These calculated values have been blurred a little, so none is exact

With approximate r2SCAN meta-GGA, we obtain for gallium-vacancy-assisted migration of gallium-site germanium in β-Ga<sub>2</sub>O<sub>3</sub> [No. 12] (q=-2) a migration barrier E<sub>m</sub> in the [0 1 0] direction of 2.2 eV.